Surrogate-model predictions for possibly hypothetical materials

VNaRbS₃ (space group P1̄); ML-r2SCAN + SOC; spin-orbit-induced spin splitting in the valence band 0.00 meV
Zn4Te3S (space group Pmn21); ML-DFT-r2SCAN; cohesive energy of the solid 2.64 eV atom⁻¹
HgBaTe2 (space group Cm); ML-r2SCAN+rVV10 and r2SCAN; 13 component of the elastic stiffness tensor in Voigt notation 21 GPa
TiRh₂Sr (space group R3̄m); ML-DFT-r2SCAN; real relative permittivity (n² − k²) at 633 nm 2.4
Co(0001)/Ru-terminated caesium chloride-type RuSi(111); ML-r2SCAN+rVV10 (remark: this method failed a lab check); θ_c 63 degrees
Sr2YCu2GaO7 (space group Ima2); ML-r2SCAN shifted to the HSE06 gap; threshold energy for direct absorption of 10 per micrometer 3.39 eV
Mg₆AgFe (space group P4/mmm); ML-DFT-r2SCAN; max. atomic-sphere spin moment m_s 2.82 Bohr magnetons
AlAg₅Pd₆ (space group Cmmm); ML-DFT-r2SCAN; reflectivity at 633 nm 62.1 %
tetragonal Ga₂AsP(100) [zincblende (110)]/orthorhombic InOF(100) junction; ML-r2SCAN+rVV10; interface dipole potential -0.50 eV
MgCsI₃ (space group Pm3̄m); ML-r2SCAN+rVV10 shifted to the HSE06 gap; predicted absorption edge offset above E_g 0.544 eV
EuPt₂Se₄O₁₆ (space group C2/m); ML-DFT-r2SCAN; DFT+SOC formation energy -0.90 eV atom⁻¹
Ni₁₂SeSb₃ (space group Pmmn); ML-DFT-r2SCAN; minimum plasma frequency 2.29 eV
Zn12Co17 (space group R3m); ML-DFT-r2SCAN; magnetisation μ_0M 0.877 T
TiHf₃Ca₄O₁₂ (space group I4mm); ML-r2SCAN+rVV10 shifted to the HSE06 gap; threshold energy for direct absorption of 1 per micrometer 4.80 eV
Ca₄ZrTaGe₈Rh₆ (space group P4mm); ML-DFT-r2SCAN; spectral width of the indefinite-permittivity range 0.000 eV
MnZn₃Te₂S₂ (space group C2), at a temperature of 300 K; ML-DFT-r2SCAN; lattice thermal diffusivity 6.3 mm²/s
BiNaO₂ (space group C2/c); ML-r2SCAN shifted to the HSE06 gap; threshold energy for direct absorption of 1 per micrometer 2.66 eV
Ru₂CaGeP (space group P6/mmm); ML-DFT-r2SCAN; interband ε_2 at 0.5 eV 30.1
Cu₃Ni₉Sc₄ (space group Pmm2); ML-DFT-r2SCAN; interband ε_2 at 1.25 eV 39.2
Pb₂PtRb₂Cs₃F₁₃ (space group P2₁); ML-r2SCAN shifted to the HSE06 gap; optical birefringence (λ → ∞) 0.0097
FeRb₂GeTe₄ (space group I4̄2m); ML-r2SCAN+rVV10; m_h* along c 3.6 m_0
C₁₈H₃₂N₈O₂ (space group P1̄); ML-DFT-HSE06; predicted band-gap energy (incl. SOC) 4.24 eV
Pt₄OF₁₁ (space group P1); ML-r2SCAN+U shifted to the HSE06 gap; threshold energy for direct absorption of 1 per micrometer 1.70 eV
Al₁₀AuSc₂ (space group Pnma); ML-DFT-r2SCAN; interband ε_2 at 1.25 eV 49.7
Sc6Nb4Te2C3N (space group P-31m); ML-r2SCAN+rVV10; density of states at the Fermi level 0.497 per eV per atom
Au₂CoK₉F₁₈ (space group P4/mnc); ML-DFT-r2SCAN; V/N 17.1 Å³/atom
MoIn₂VCa₂O₁₂ (space group R3m); ML-r2SCAN+U shifted to the HSE06 gap; optical birefringence (λ → ∞) 0.116
NbSnY₂ (space group P6₃/mmc); ML-DFT-r2SCAN; ν 0.295
IrSc₅Ge₄ (space group P2/m); ML-DFT-r2SCAN; spectral width of the indefinite-permittivity range 0.000 eV
AgBaTeF (space group P4/nmm), (1 0 2) surface plane, from the bulk band edges; ML-DFT-r2SCAN; E_vac − E_CBM 2.04 eV
Ir₆ZrSc₅ (space group Immm); ML-DFT-r2SCAN; reflectivity at 550 nm 47.5 %
Mg₄Sb₃P₃Pd₁₂ (space group Pnma); ML-DFT-r2SCAN; DOS at the Fermi level (SOC included) 0.321 per eV per atom